Estimated by a model fitted to DFT

1. beta-N4Si3, iron-potassium pair (Fe_Si–K_i): estimated HSE06 (remark: shallow levels aren't counted) (0/+1) thermodynamic transition level above the valence band edge 0.59 eV
2. α-Al2O3 [R-3c], F on O's site next to In on Al's site: surrogate HSE06 (remark: shallow levels aren't counted) (-1/+1) thermodynamic transition level above the valence band edge 6.59 eV
3. wurtzite GaN, copper-potassium pair (Cu_i–K_i): ML-predicted HSE06 (remark: shallow levels aren't counted) (+2/+3) thermodynamic transition level above the valence band edge 0.09 eV
4. w-AlN, phosphorus-nitrogen pair (P_N–N_i): ML-predicted HSE06 (remark: shallow levels aren't counted) (-1/0) thermodynamic transition level above the valence band edge 2.93 eV
5. tungstenite (S2W) [#194], iron-sodium pair (Fe_W–Na_W): surrogate HSE06 (remark: shallow levels aren't counted) (-1/0) thermodynamic transition level above the valence band edge 0.08 eV
6. h-BN, magnesium-chromium pair (Mg_B–Cr_i): ML-estimated HSE06 (remark: shallow levels aren't counted) (-1/0) thermodynamic transition level above the valence band edge 4.96 eV
7. monoclinic HfO2 [P21/c], Ca on Hf's site next to interstitial Mn: surrogate HSE06 (remark: shallow levels aren't counted) (-1/0) thermodynamic transition level above the valence band edge 3.3 eV
8. rutile GeO2 [P42/mnm], Cu on Ge's site next to interstitial H: surrogate HSE06 (remark: shallow levels aren't counted) (-2/-1) thermodynamic transition level above the valence band edge 1.91 eV
9. α-SnO [P4/nmm], C on O's site next to interstitial F: ML-HSE06 (remark: shallow levels aren't counted) (-1/+1) thermodynamic transition level above the valence band edge 0.55 eV
10. 4H-CSi [#186], nickel-silicon pair (Ni_Si–Si_C): ML-predicted HSE06 (remark: shallow levels aren't counted) (-1/0) thermodynamic transition level above the valence band edge 1.66 eV
11. MgO [Fm-3m], Ga on O's site next to interstitial Co: ML-predicted HSE06 (remark: shallow levels aren't counted) (+2/+3) thermodynamic transition level above the valence band edge 2.16 eV
12. beta-Ga2O3, tungsten-oxygen pair (W_Ga–O_i): estimated HSE06 (remark: shallow levels aren't counted) (-1/0) thermodynamic transition level above the valence band edge 3.37 eV
13. zinc-blende GaP [#216], beryllium-chlorine pair (Be_i–Cl_i): estimated HSE06 (remark: shallow levels aren't counted) (+1/+3) thermodynamic transition level above the valence band edge 0.27 eV
14. ceria (CeO2) [#225], phosphorus-potassium pair (P_Ce–K_i): surrogate HSE06 (remark: shallow levels aren't counted) (+2/+3) thermodynamic transition level above the valence band edge 0.47 eV
15. InGaZnO4 [P2/m], Ca on Ga's site next to interstitial N, an ordered alloy: ML-HSE06 (remark: shallow levels aren't counted) (-1/0) thermodynamic transition level above the valence band edge 2.17 eV
16. zircon-type O4SiZr, beryllium-nickel pair (Be_Si–Ni_Zr): ML-HSE06 (remark: shallow levels aren't counted) (-4/-3) thermodynamic transition level above the valence band edge 2.88 eV